Calculated results with some random noise added

zincblende silicon carbide, complex formed by a missing C atom and the H interstitial | approximate HSE06 hybrid DFT | binding energy ((V_C–H_i)[0] formed from V_C[+1] + H_i[−1], positive if bound): 2.2 eV
alpha-alumina in R-3c, complex formed by Al-site C and Al-site Mg | approximate HSE06 hybrid DFT | ε(0/−1) − E_v: 4.76 eV
monoclinic hafnium oxide, complex formed by Hf-site Ba and Hf-site Mg | approximate HSE06 hybrid DFT (remark: the host may rearrange around Ba_Hf–Mg_Hf(0); the host may rearrange around Ba_Hf–Mg_Hf(-2)) | E_c − ε(0/−2): 4.39 eV